Estimates, from a fitted model

# ML-estimated elastic stiffness constant C12 [GPa]; ML-estimated room-temperature thermal conductivity [W/(m K)]; ML-estimated mean atomic volume [Å³]
Rh6Ni30Fe2V6Dy3, 141, 20.2, 12.51
Cd2Ge, 38.1, 12.1, 22.7
Fe0.87Mn0.13, 105, 36.6, 12.06
Fe(KO)2, 26.6, 2.04, 18.50
Zr3Ge, 76, 9.5, 20.8
CoTlS2, 37.1, 2.40, 19.85
FeNiSe, 72, 5.7, 14.54
Co0.47Mn0.53, 125, 42.7, 11.90
TaBr4H, 13.2, 1.44, 25.5
Li0.15Ni0.85Be4Ga, 67, 42.1, 9.39
PdMgCl4, 15.0, 2.24, 23.5
Na0.1K0.9RbCl2 (space group Fm-3m), 7.7, 1.81, 33.0
Fe2Hf0.61Nb0.39, 110, 13.0, 13.92
WMg3O6, 104, 4.70, 10.55
AlCo2 (space group P-3m1), 126, 30.9, 11.69
GaCO3, 104, 5.4, 9.70